At the ML-r2SCAN level, FeGd3Si2Ge in P42mc shows a ρ of 7.31 g/cm3.
According to ML-r2SCAN and PBEsol+U, Na2Fe5Si3Ag6Se16 in P21/c has a C11 of 59 GPa.
At the ML-r2SCAN shifted to the HSE06 gap level, SnIn6CdTe8Se4 in P1 shows an ideal solar cell efficiency for a 0.5 μm thick absorber with direct absorption only of 29.6 %.
According to ML-r2SCAN, MgNa3K3Br8 in R-3m has a r2SCAN-calculated gap in the absence of spin-orbit effects of 4.92 eV.
According to ML-r2SCAN shifted to the HSE06 gap, Li10N3Br in P-6m2 has an absorption coefficient at 589 nm from direct transitions of 0.0 per μm.
At the ML-r2SCAN level, Ti4NiRu in P4/mmm shows an Im ε_inter at ħω = 5 eV of 10.7.
At the ML-r2SCAN level, AcZr12Al2Sb4Ir2 in Pm shows an Im ε_inter at ħω = 1.5 eV of 25.0.
At the ML-r2SCAN level, Ag2Ru2In3 in P-1 shows a reflectance at 633 nm of 51.6 %.
At the ML-r2SCAN+U level, VSn3Sr4O12 in Fmmm shows a density-of-states mass of conduction electrons of 4.8 m₀.
At the ML-r2SCAN level, Er4AlSnN2 in P-6m2 shows a mean atomic volume of 19.4 A^3/atom.
According to ML-r2SCAN, Cr4Ga4AgAs8Au3 in P4mm has an Im ε_inter at ħω = 5 eV of 9.8.
According to ML-r2SCAN+rVV10, Ca2GaSn4Sb in Cmmm has an Im ε_inter at ħω = 0.5 eV of 124.